Surrogate-model predictions

We ran ML-predicted r²SCAN+rVV10 on Ni3Sn4(001)/zinc monoantimonide (010) (remark: this method failed a lab check: work of separation) and found that its work of separation is 1.22 J/m2.

We ran ML-predicted r²SCAN+rVV10 on calcium fluoride (111)/manganese titanate (01-12) and found that its work of separation is 0.9 J/m2.